Machine-learning estimates for real and hypothetical materials:

Calculations on InBe2P2NO7 (No. 2) with ML-r²SCAN (remark: without LO-TO splitting) yield a top optical phonon of 1227 cm⁻¹. Calculations on EuBi2S4 (Pnma) with ML-r²SCAN+rVV10 (remark: without LO-TO splitting) yield a top optical phonon of 299 cm⁻¹. With ML-r²SCAN, we obtain for BiCsO2 (No. 15) (remark: without LO-TO splitting) a top optical phonon of 575 cm⁻¹. With ML-r²SCAN, we obtain for Tl2Ag2B10O17 (No. 15) (remark: without LO-TO splitting) a top optical phonon of 1512 cm⁻¹. With ML-r²SCAN+rVV10, we obtain for ScSbS3 (No. 139) (remark: without LO-TO splitting) a top optical phonon of 347 cm⁻¹. Calculations on CdHgTeSe (No. 160) with ML-r²SCAN+rVV10 (remark: without LO-TO splitting) yield a top optical phonon of 166 cm⁻¹. With ML-r²SCAN, we obtain for In2Rh2Er (No. 176) (remark: without LO-TO splitting) a top optical phonon of 195 cm⁻¹. With ML-r²SCAN, we obtain for CaPtAs2O8 (No. 12) (remark: without LO-TO splitting) a top optical phonon of 927 cm⁻¹. Calculations on TiZr2Se6 (No. 60) with ML-r²SCANh (remark: without LO-TO splitting) yield a top optical phonon of 287 cm⁻¹. Calculations on CsCdF3 (Pm-3m) with ML-r²SCAN (remark: without LO-TO splitting) yield a top optical phonon of 368 cm⁻¹. Calculations on magnesium indium telluride (MgIn2Te4) (No. 166) with ML-r²SCAN+rVV10 (remark: without LO-TO splitting) yield a top optical phonon of 241 cm⁻¹. Calculations on lithium chromium oxide (LiCrO2) (No. 14) with ML-HSE06 (remark: without LO-TO splitting) yield a top optical phonon of 664 cm⁻¹.